{"compound": "monolayer MoSSe (S side down) supported on HfSiS", "method": "ML-r2SCAN+rVV10", "unrelaxed work of separation W_sep [J m⁻²]": 0.3}